Nb (110)/YF<sub>3</sub> (010) interface
functional: ML-r²SCAN+rVV10
remark: this method failed a lab check
reversible work per unit area to separate the interface into two free surfaces: 0.65 J/m2

La<sub>4</sub>SnTe<sub>3</sub> (Cmmm)
functional: ML-PBEsol
elastic shear modulus: 28.6 GPa

amorphous Si48Zn45Zr7 oxide
functional: ML-r²SCAN+rVV10
remark: a learned potential made the glass
mass density: 3.70 g/cm3

NaSnCl2Br (P4/mmm)
functional: ML-r²SCAN+rVV10
effective mass of electrons: 0.246 mₑ

SrGdMnCrO<sub>6</sub> (P2<sub>1</sub>)
functional: ML-r2SCAN
effective mass of electrons: 1.65 mₑ

GaAs (gallium arsenide) (F-43m), C incorporated on the As sublattice (CAs)
functional: ML-r²SCAN with HSE06 band edges
remark: further charges may be stable
ε(0/1-) − E<sub>v</sub>: 0.02 eV

TiSnF<sub>6</sub> (C2/m)
functional: ML-HSE06
estimated VBM–CBM gap: 3.89 eV

Fd-3m Bi2Ir2O7(111) on Im-3m W(110)
functional: ML-r²SCAN+rVV10
remark: this method failed a lab check
work per unit area to separate the interface into two free surfaces: 3.84 J/m2

Sc<sub>4</sub>Al<sub>4</sub>AsN<sub>7</sub> (P-1), vacancy-mediated N self-diffusion, ion charge: -3, path: the easiest
functional: ML-HSE06 on a learned potential's paths
migration barrier E<sub>m</sub>: 1.96 eV

In0.3125Al0.6875P/GaAs0.8125P0.1875 on InP(001)
functional: ML-HSE06 + spin-orbit coupling
remark: this method failed a lab check
conduction band step from the first layer to the second layer: -0.17 eV

NbRh<sub>4</sub>Ga (F-43m)
functional: ML-r2SCAN
E<sub>form</sub>: -0.41 eV/atom

Mn<sub>2</sub>FeGe<sub>3</sub> (P2<sub>1</sub>2<sub>1</sub>2<sub>1</sub>), (001) slab
functional: an ML model of the study of adsorption in HSE06+D4 (starting from r²SCAN+rVV10's structures)
E<sub>ads</sub> of CO (HSE06+D4): -1.58 eV